Machine-learning estimates, not calculations

| Crystal | Theory | Remark | Interfacial work of separation [J/m²] |
|---|---|---|---|
| MgPd (110) [Pm-3m] grown on Bi₂Te₃ (0001) [R-3m] | surrogate r2SCAN+rVV10 | this method failed a lab check: work of separation | 0.92 |